Calculated results with some random noise added

Crystal, Space group, Case, Functional, Result
silicon, -, nearest-neighbor pair of a Ga atom occupying a Si site and C at a Si site, approximate HSE06, binding energy at E_F = the conduction band's bottom 0.48 eV
HfZrO4, Pc, "Ta on Hf's site next to Y on Zr's site, an ordered alloy", approximate HSE06, binding energy (positive if they attract) (Ta_Hf(+1) + Y_Zr(0) → Ta_Hf–Y_Zr(+1)) 0.62 eV